Values estimated by a neural network:

Task: estimate the ML-DFT (r2SCAN) result for MoRhAcGa (space group Pmmn).
Answer: plasma frequency ω_p 3.3 eV

Task: estimate the ML-DFT (r2SCAN) result for amorphous As32Ge21Te47 (remark: a learned potential made the glass).
Answer: DC dielectric constant 21